Estimated by a model fitted to DFT

{"formula": "4H-SiC", "sg": "P63mc", "case": "1NN complex of one Li atom in an interstitial position with Cl occupying one Si site", "xc": "ML-estimated HSE06", "complex binding energy with E_F at the conduction band's bottom [eV]": 2.41}
{"formula": "θ-Al2O3", "sg": "C2/m", "case": "F at a site normally held by O with the Br-on-O substitution as its nearest neighbour", "xc": "ML-predicted HSE06", "binding energy associated with Br_O(+1) + F_O(+1) → Br_O–F_O(+2) [eV]": -0.25}
{"formula": "ZrO2", "sg": "P42/nmc", "case": "0 state of the interstitial Se atom, tetragonal", "xc": "ML-predicted HSE06", "migration barrier [eV]": 1.06}
{"formula": "polar orthorhombic HfO2", "case": "Mg_Hf substitution next to W at a Hf site", "xc": "ML-HSE06", "binding energy (positive if they attract) (between neutral defects) [eV]": 5.14}
{"formula": "wurtzite AlN", "case": "C on N's site next to interstitial K", "xc": "estimated HSE06", "complex binding energy, C_N(+3) + K_i(+1) → C_N–K_i(+4) [eV]": -0.42}